Within ML-DFT (r2SCAN), Sr2Ru2Al (Immm) is found to have an interband ε_2 averaged over 800–2500 nm of 18.

Mg3Ir3Cu2B (P-62m, hexagonal) was studied in ML-DFT (r2SCAN), where its interband ε_2 averaged over 800–2500 nm equals 32.

Ga2Mg3Ag2 (C2/m, monoclinic) was studied in ML-DFT (r2SCAN), where its interband ε_2 averaged over 800–2500 nm equals 45.

Within ML-DFT (r2SCAN), Y4Nb3Ag (P4/mmm, tetragonal) is found to have an interband ε_2 averaged over 800–2500 nm of 44.

Sr2MgPt4Al3 (P-4m2, tetragonal) was studied in ML-DFT (r2SCAN), where its interband ε_2 averaged over 800–2500 nm equals 39.

Within ML-DFT (r2SCAN), Y5In8Fe9NiPd2 (P3m1, trigonal) is found to have an interband ε_2 averaged over 800–2500 nm of 39.

TiTa3Mo (Cm, monoclinic) was studied in ML-DFT (r2SCAN), where its interband ε_2 averaged over 800–2500 nm equals 51.

Within ML-DFT (r2SCAN), Si6IrSn (R-3, rhombohedral) is found to have an interband ε_2 averaged over 800–2500 nm of 19.

La2Mn4AgIn3 (P-4m2, tetragonal) was studied in ML-DFT (r2SCAN), where its interband ε_2 averaged over 800–2500 nm equals 32.

Within ML-r²SCAN+rVV10, SbMnRu (P4/nmm, tetragonal) is found to have an interband ε_2 averaged over 800–2500 nm of 23.

Within ML-DFT (r2SCAN), CaScTiPt2 (I-4m2, tetragonal) is found to have an interband ε_2 averaged over 800–2500 nm of 26.

Within ML-r²SCAN+rVV10, ordered Zr5Cu6Te10.5S1.5 (Pmn21, orthorhombic) is found to have an interband ε_2 averaged over 800–2500 nm of 8.